Values estimated by a neural network for materials that may not exist:

Calculations on the Cu(001)/Ti-terminated Ti5Si3(10−11) (Mn5Si3 structure) interface with ML-r²SCAN+rVV10 (remark: this method failed a lab check) yield a work of separation of 3.4 J/m².
With ML-r2SCAN meta-GGA, we obtain for the (100) facet of monoclinic Ga5Ag2Mg4 (No. 10) an adsorption energy of CO by r2SCAN of -0.5 eV.
Calculations on the (010) facet of triclinic PbP2O7 (No. 2) (from the bulk band edges) with ML-HSE06 hybrid DFT yield an ionization potential of 10.4 eV.
Calculations on LiScHf2S6 (P-31m) with ML-r2SCAN meta-GGA yield an energy of formation of -1.9 eV per atom.